ML estimates for real and hypothetical materials (not simulated directly):

ML-RPBE run on SnIn5As3Te [#8], (20-1)-oriented surface finished: adsorption energy of N by RPBE = 1.6 eV
an ML model of the study of adsorption in HSE06+D4 (starting from r²SCAN's structures) run on AgRhK2H6 [#164], (0001)-oriented surface finished: adsorption energy of H by HSE06+D4 = 0.8 eV
an ML model of the study of adsorption in HSE06+D4 (starting from r²SCAN's structures) run on Sc2In3Ga3W3O18 [Pnma], (100) surface finished: adsorption energy of OH by HSE06+D4 = 0.2 eV
ML-BEEF-vdW, on RPBE's structures run on In3Te [#8], (001)-oriented surface finished: adsorption energy of O by BEEF-vdW = 0.4 eV
ML-DFT (r2SCAN) run on AuBi2In2Zn6 [#2], (110)-oriented surface finished: adsorption energy of CO by r2SCAN = -0.3 eV
ML-BEEF-vdW, on RPBE's structures run on Mo2Cr8Al6Tb [#8], (110)-oriented surface finished: adsorption energy of O by BEEF-vdW = -2.1 eV
ML-RPBE run on VBe2N3 [#36], (100)-oriented surface finished: adsorption energy of O by RPBE = 1.7 eV
an ML model of the study of adsorption in HSE06+D4 (starting from r²SCAN's structures) run on Ti3GeN2 [P63/mmc], (10-10) surface finished: adsorption energy of CO by HSE06+D4 = -1.3 eV
ML-RPBE run on NdNiBi2 [P4/nmm], (101) surface finished: adsorption energy of OH by RPBE = -1.0 eV
an ML model of the study of adsorption in HSE06+D4 (starting from r²SCAN's structures) run on IrNb6Ta [#200], (211)-oriented surface finished: adsorption energy of H by HSE06+D4 = -1.3 eV
ML-RPBE run on PbFe6Rh [#123], (001)-oriented surface finished: adsorption energy of S by RPBE = -1.3 eV
an ML model of the study of adsorption in HSE06 (starting from r²SCAN's structures) run on Heusler InCu2Gd, (100)-oriented surface finished: adsorption energy of H by HSE06 = -0.6 eV